Formula & Symmetry & Functional & Birefringence magnitude \\
\hline
Cd$_{3}$Hg$_{2}$S$_{5}$O$_{15}$ & Cm, No. 8 & ML-HSE06 & 0.126 \\
Cs$_{2}$Ge$_{3}$Te$_{4}$ & P-3, No. 147 & ML-r2SCAN and r2SCAN+rVV10 & 0.568 \\
Cs$_{4}$Bi$_{2}$CaCl$_{12}$ & R-3m, No. 166 & ML-r2SCAN and r2SCAN+rVV10 & 0.009 \\
RbLiUS$_{3}$ & Cmcm, No. 63 & ML-r2SCAN and r2SCAN+rVV10 & 0.447 \\
AsP$_{3}$O$_{9}$ & P-1, No. 2 & ML-r2SCAN & 0.091 \\
K$_{2}$AsO$_{3}$F & Pnma, No. 62 & ML-r2SCAN & 0.028 \\
Nd$_{2}$MgZrO$_{6}$ & P2$_{1}$/c, No. 14 & ML-r2SCAN & 0.051 \\
CdLa$_{2}$S$_{2}$F$_{4}$ & I4/mmm, No. 139 & ML-r2SCAN & 0.243 \\
YNi$_{2}$BTa$_{2}$O$_{10}$ & P-1, No. 2 & ML-HSE06 & 0.070 \\
Sc(OH)3 & P212121 & ML-HSE06 & 0.024 \\
La$_{5}$Ni$_{2}$O$_{12}$ & C2/m, No. 12 & ML-HSE06 & 0.559 \\
YGeBO$_{5}$ & Cm, No. 8 & ML-HSE06 & 0.036 \\
Rb$_{2}$Hg$_{2}$PdBr$_{8}$ & C2/m, No. 12 & ML-HSE06 & 0.247 \\
BaCa$_{4}$S$_{5}$ & Immm, No. 71 & ML-r2SCAN and r2SCAN+rVV10 & 0.010 \\
CaZn$_{2}$TiTaN$_{5}$ & Cc, No. 9 & ML-HSE06, of the electrons alone, at long wavelengths & 0.112 \\
Lu$_{2}$AlCuSn$_{2}$O$_{9}$ & P-1, No. 2 & ML-r2SCAN & 0.063 \\
Cu$_{2}$Si$_{2}$SeS$_{3}$ & C2, No. 5 & ML-HSE06 & 0.079 \\
KZr2(PO4)3 & R-3c & ML-r2SCAN and HSE06 & 0.027 \\
Li2NaAsO4 & P21/m & ML-r2SCAN & 0.022 \\
KLaBr$_{4}$ & Pnna, No. 52 & ML-r2SCAN and r2SCAN+rVV10 & 0.053 \\
TbO(OH) & P2$_{1}$/m, No. 11 & ML-r2SCAN & 0.062 \\
Sr$_{2}$HoTaO$_{6}$ & P2$_{1}$/c, No. 14 & ML-r2SCANh, of the electrons alone, at long wavelengths & 0.011 \\
PGeSiAs & Pmn21 & ML-r2SCAN, of the electrons alone, at long wavelengths & 0.509 \\
FrMnZrF$_{7}$ & Cmcm, No. 63 & ML-PBEsol+U, of the electrons alone, at long wavelengths & 0.013 \\